Machine-learning estimates, not calculations

YMg(100)/MnIr(101)
functional: ML-predicted r2SCAN+rVV10
work of separation: 3.1 J/m^2